Surrogate-model predictions

We ran estimated HSE06 on K at an interstitial site paired with Lu occupying one Hf site at nearest-neighbour distance in monoclinic HfO2 (P21/c) (remark: shallow levels aren't counted) and found that its transition level above valence band (+1/0) is 0.31 eV.